Within ML-r2SCAN+rVV10 with HSE06 band edges, a P-on-Se substitution in aluminium monoselenide (AlSe) (space group No. 160) (at the defect's most favorable μ limit) (remark: further charges may be stable) is found to have a formation energy for EF in the middle of the band gap of 0.77 eV.

A Br-on-O substitution in Zr2CaTeO8 (space group No. 65) was studied in ML-HSE06 (remark: further charges may be stable), where its ε(+/0) − Ev equals 2.99 eV.

the KNbO3/Sr0.5Ca0.5Zr0.5Ti0.5O3 heterojunction (substrate: NaTaSe3(001)) was studied in an ML model of a dielectric-dependent hybrid with spin–orbit coupling (remark: this method failed a lab check), where its CBO (second layer − the first layer) equals 1.60 eV.

bilayer CoPtTe4 was studied in ML-r2SCAN+rVV10 (remark: this method failed a lab check), where its interlayer separation energy equals 0.720 J/m².

Within ML-r2SCAN+rVV10, Rb3Ca2Br2Cl5 (space group I4/mmm) is found to have a mh of 5.1 m_0.

the Co(0001)–monolayer WSSe (Se side down) interface was studied in ML-r2SCAN+rVV10, where its unrelaxed interfacial cleavage energy equals 0.94 J/m².

Within ML-r2SCAN+rVV10, a (010)-oriented surface of OsYbB4 (space group No. 55) is found to have a surface energy of 3.11 J/m².

Within ML-r2SCAN+rVV10, amorphous Sn51In20Al20Zn9 oxide (remark: a learned potential made the glass) is found to have a formation energy of -2.01 eV/atom.

Within ML-r²SCAN, Ti2WO6 (space group Pbcn) is found to have an εs of 55.6.

the La5Si3/Cd2SeTe(001) interface was studied in ML-r²SCAN, where its interfacial energy equals -1.85 J/m².

Within ML-r2SCAN+rVV10, Ga(010) on WO3(001) (monoclinic tungsten trioxide structure) (remark: this method failed a lab check) is found to have a work of separation (WoS) of 0.84 J/m².

TaIr on amorphous HfO2 was studied in ML-r²SCAN (remark: a learned potential made the glass; this method failed a lab check), where its WF_eff equals 3.98 eV.

Within ML-r²SCAN, a Fe3Hf/a-ZrO2 stack (remark: a learned potential made the glass) is found to have a work of separation with slabs frozen at the interface geometry of 3.43 J/m².

Pt2Ag2Ba (space group No. 139) was studied in ML-r²SCAN, where its ħω_p equals 3.52 eV.

Within ML-r2SCAN+rVV10, Sn5Zr3O16 (space group No. 217) is found to have an estimated E_gap of 3.43 eV.

Within ML-r²SCAN, the Au_Al + Al_Au antisite pair in P3Au7Al4 (space group No. 12) (charge: 0) is found to have an antisite pair formation energy (nearby sites) of 0.79 eV.

BaTe2(101) on Si2N2O(110) was studied in ML-r2SCAN+rVV10 (remark: this method failed a lab check), where its work of interfacial separation equals 1.19 J/m².

(HfO2)0.731(Nb2O5)0.198(SiO2)0.072 glass was studied in ML-r2SCAN+rVV10 (remark: a learned potential made the glass), where its Young's modulus equals 115 GPa.

CuNp2NaO8 (space group No. 65) was studied in ML-PBEsol+U, where its εs equals 17.1.

CaZnFe3Ni3RuO12 (space group Cm) was studied in ML-r2SCAN+U, where its B0 equals 174 GPa.

GaSnPd12Au6 (space group P21/m) was studied in ML-r²SCAN, where its rigidity modulus equals 39.7 GPa.

Within ML-HSE06, a Co monovacancy in In2GaCo3Se6 (space group No. 5) (remark: further charges may be stable) is found to have an ε(0/−) − Ev of 0.49 eV.

Within ML-r²SCAN, (La2O3)0.309(SiO2)0.561(Ta2O5)0.129 glass (remark: a learned potential made the glass) is found to have a formation energy of -3.32 eV/atom.

MgSrAsF (space group No. 129) was studied in ML-HSE06, where its estimated E_gap equals 2.37 eV.

The (10-1) surface of Y2ScIn3Ge6O9 (space group P1) was studied in ML-r²SCAN, where its work function Φ equals 3.97 eV.

Within ML-r²SCAN, (ZrO2)0.71(CaO)0.29 glass (remark: a learned potential made the glass) is found to have a static relative permittivity εr of 20.4.

Sn2SSe (space group Pmc21) was studied in ML-r2SCAN+rVV10, where its me* equals 0.28 m_0.

Within ML-HSE06, Zr5CdBa4O15 (space group No. 83) is found to have an estimated E_gap of 4.63 eV.

the β-AlxIn1−xGaO3 (x = 0.5)/β-(AlxIn1−x)2O3 (x = 0.75) heterojunction (substrate: β-Ga2O3(001)) was studied in an ML model of a dielectric-dependent hybrid with spin–orbit coupling (remark: this method failed a lab check), where its CBO (second layer − the first layer) equals 0.84 eV.

Within ML-r2SCAN+rVV10, two-layer VFeTe2 (remark: this method failed a lab check) is found to have an interlayer separation energy of 0.344 J/m².

Within ML-r2SCAN+U, Ni3O8 (space group No. 148) is found to have a B0 of 143 GPa.

Within ML-r²SCAN, Cu6MnHfTe8 (space group P-4m2) is found to have an estimated E_gap of 0.00 eV.